Estimates for ideal, clean interfaces

compound	method	remark	work of separation [J m-2]
Ag2F(10-10) on cubic ZnS(110)	ML-estimated r²SCAN+rVV10	this method failed a lab check: work of separation	0.9
Nb(110)/YAlO3(100) (orthorhombic perovskite type) stack	ML-estimated r²SCAN+rVV10	this method failed a lab check: a work of adhesion's change between two substrates	1.9